# Properties predicted by machine learning for materials that may not exist (not simulated directly)

an ML model of a dielectric-dependent hybrid + spin-orbit coupling gives the β-AlGaO3/β-Al0.25In0.25Ga1.5O3 interface grown on β-Ga2O3(001) (remark: this method failed a lab check) a hole barrier from the first layer into the second of -0.12 eV. an ML model of a dielectric-dependent hybrid + spin-orbit coupling gives the LaAlO3/K0.5Ag0.5Nb0.75Sb0.25O3 interface grown on LSAT(001) (remark: this method failed a lab check) a hole barrier from the first layer into the second of -0.36 eV. an ML model of a dielectric-dependent hybrid + spin-orbit coupling gives the β-Al0.25In0.25Ga1.5O3/β-AlGaO3 interface grown on β-Al1.25Ga0.75O3(010) (remark: this method failed a lab check) a hole barrier from the first layer into the second of 0.09 eV. an ML model of a dielectric-dependent hybrid + spin-orbit coupling predicts that LaGa0.75Sc0.25O3/PbTiO3 on SrHf0.25Ti0.75O3(001) (remark: this method failed a lab check) has a hole barrier from the first layer into the second of -1.21 eV. an ML model of a dielectric-dependent hybrid + spin-orbit coupling gives β-Al1.5In0.5O3/β-Al0.75In0.5Ga0.75O3 on β-Al1.5Ga0.5O3(010) (remark: this method failed a lab check) a hole barrier from the first layer into the second of -0.30 eV. an ML model of a dielectric-dependent hybrid + spin-orbit coupling predicts that BaHf0.5Ti0.5O3/Ba0.5Ca0.5Sn0.75Ti0.25O3 on Sr0.5Pb0.5SnO3(001) (remark: this method failed a lab check) has a hole barrier from the first layer into the second of 0.34 eV. an ML model of a dielectric-dependent hybrid + spin-orbit coupling predicts that the NaNbxSb1−xO3 (x = 0.75)/PbSnO3 interface grown on Ba0.5Pb0.5Sn0.5Ti0.5O3(001) (remark: this method failed a lab check) has a hole barrier from the first layer into the second of -0.54 eV. an ML model of a dielectric-dependent hybrid + spin-orbit coupling gives the β-Al0.5In0.25Ga1.25O3/β-(AlxIn1−x)2O3 (x = 0.75) interface grown on β-Al0.75Ga1.25O3(001) (remark: this method failed a lab check) a hole barrier from the first layer into the second of 0.30 eV. an ML model of a dielectric-dependent hybrid + spin-orbit coupling predicts that the La0.5Y0.5Al0.75Sc0.25O3/Sr0.5Pb0.5Hf0.5Ti0.5O3 interface grown on KTaO3(001) (remark: this method failed a lab check) has a hole barrier from the first layer into the second of -0.99 eV. an ML model of a dielectric-dependent hybrid + spin-orbit coupling gives the β-(InxGa1−x)2O3 (x = 0.125)/β-(InxGa1−x)2O3 (x = 0.25) interface grown on β-Al0.5In0.5GaO3(001) (remark: this method failed a lab check) a hole barrier from the first layer into the second of -0.05 eV. an ML model of a dielectric-dependent hybrid + spin-orbit coupling gives the PbHfO3/KNbO3 interface grown on Ba0.5Pb0.5SnO3(001) (remark: this method failed a lab check) a hole barrier from the first layer into the second of 0.48 eV. an ML model of a dielectric-dependent hybrid + spin-orbit coupling gives the Ba0.5Ca0.5Zr0.5Hf0.5O3/BaSnO3 interface grown on Ba0.5Pb0.5TiO3(001) (remark: this method failed a lab check) a hole barrier from the first layer into the second of 0.23 eV. an ML model of a dielectric-dependent hybrid + spin-orbit coupling gives the SrTiO3/NaNbO3 interface grown on SrTiO3(001) (remark: this method failed a lab check) a hole barrier from the first layer into the second of 0.37 eV. an ML model of a dielectric-dependent hybrid + spin-orbit coupling gives the β-AlGaO3/β-(AlxGa1−x)2O3 (x = 0.75) interface grown on β-Ga2O3(010) (remark: this method failed a lab check) a hole barrier from the first layer into the second of 0.13 eV. an ML model of a dielectric-dependent hybrid + spin-orbit coupling predicts that the KNbO3/PbTiO3 interface grown on SrHfO3(001) (remark: this method failed a lab check) has a hole barrier from the first layer into the second of -0.69 eV. an ML model of a dielectric-dependent hybrid + spin-orbit coupling gives the BaZrxHf1−xO3 (x = 0.75)/KxAg1−xNbO3 (x = 0.5) interface grown on Sr0.5Pb0.5HfO3(001) (remark: this method failed a lab check) a hole barrier from the first layer into the second of -0.77 eV. an ML model of a dielectric-dependent hybrid + spin-orbit coupling predicts that the LaAlxSc1−xO3 (x = 0.25)/NaTaxNb1−xO3 (x = 0.25) interface grown on SrZr0.75Sn0.25O3(001) (remark: this method failed a lab check) has a hole barrier from the first layer into the second of -0.28 eV. an ML model of a dielectric-dependent hybrid + spin-orbit coupling gives the BaHfxSn1−xO3 (x = 0.25)/BaSnO3 interface grown on SrTiO3(001) (remark: this method failed a lab check) a hole barrier from the first layer into the second of 0.07 eV. an ML model of a dielectric-dependent hybrid + spin-orbit coupling predicts that the β-(AlxIn1−x)2O3 (x = 0.75)/β-Al0.25In0.5Ga1.25O3 interface grown on β-Al0.75In0.5Ga0.75O3(−201) (remark: this method failed a lab check) has a hole barrier from the first layer into the second of -0.43 eV. an ML model of a dielectric-dependent hybrid + spin-orbit coupling gives β-Al0.5In0.25Ga1.25O3/β-Al0.5Ga1.5O3 on β-Lu2O3(001) (remark: this method failed a lab check) a hole barrier from the first layer into the second of 0.03 eV. an ML model of a dielectric-dependent hybrid + spin-orbit coupling gives β-In0.5Ga1.5O3/β-Al1.25In0.5Ga0.25O3 on β-In0.5Ga1.5O3(001) (remark: this method failed a lab check) a hole barrier from the first layer into the second of 0.24 eV. an ML model of a dielectric-dependent hybrid + spin-orbit coupling predicts that NaSbO3/BaHf0.25Ge0.75O3 on BaTiO3(001) (remark: this method failed a lab check) has a hole barrier from the first layer into the second of -0.57 eV. an ML model of a dielectric-dependent hybrid + spin-orbit coupling predicts that the SrSnxTi1−xO3 (x = 0.75)/LaAlxIn1−xO3 (x = 0.75) interface grown on LaAl0.75In0.25O3(001) (remark: this method failed a lab check) has a hole barrier from the first layer into the second of -0.34 eV. an ML model of a dielectric-dependent hybrid + spin-orbit coupling predicts that AgTaO3/NaTa0.75Nb0.25O3 on PbTiO3(001) (remark: this method failed a lab check) has a hole barrier from the first layer into the second of 0.70 eV. an ML model of a dielectric-dependent hybrid + spin-orbit coupling predicts that the BaHfxSn1−xO3 (x = 0.25)/BiInO3 interface grown on BaZrO3(001) (remark: this method failed a lab check) has a hole barrier from the first layer into the second of -1.02 eV. an ML model of a dielectric-dependent hybrid + spin-orbit coupling predicts that the Sr0.5Pb0.5Sn0.75Ti0.25O3/La0.5Y0.5Sc0.75In0.25O3 interface grown on SrTiO3(001) (remark: this method failed a lab check) has a hole barrier from the first layer into the second of 0.72 eV. an ML model of a dielectric-dependent hybrid + spin-orbit coupling gives AgTaO3/Ba0.5Sr0.5GeO3 on CaTiO3(001) (remark: this method failed a lab check) a hole barrier from the first layer into the second of 0.53 eV. an ML model of a dielectric-dependent hybrid + spin-orbit coupling gives the CaxPb1−xTiO3 (x = 0.5)/AgNbO3 interface grown on Ba0.5Pb0.5TiO3(001) (remark: this method failed a lab check) a hole barrier from the first layer into the second of 0.49 eV. an ML model of a dielectric-dependent hybrid + spin-orbit coupling predicts that SrSnO3/NaTaO3 on LaGaO3(001) (remark: this method failed a lab check) has a hole barrier from the first layer into the second of -0.27 eV. an ML model of a dielectric-dependent hybrid + spin-orbit coupling predicts that the NaSbO3/SrHfxGe1−xO3 (x = 0.25) interface grown on SrTiO3(001) (remark: this method failed a lab check) has a hole barrier from the first layer into the second of -0.84 eV. an ML model of a dielectric-dependent hybrid + spin-orbit coupling gives the AgNbO3/LaScO3 interface grown on NaNbO3(001) (remark: this method failed a lab check) a hole barrier from the first layer into the second of 0.86 eV. an ML model of a dielectric-dependent hybrid + spin-orbit coupling gives the BaSnO3/BaZrxSn1−xO3 (x = 0.5) interface grown on NdScO3(001) (remark: this method failed a lab check) a hole barrier from the first layer into the second of -0.10 eV.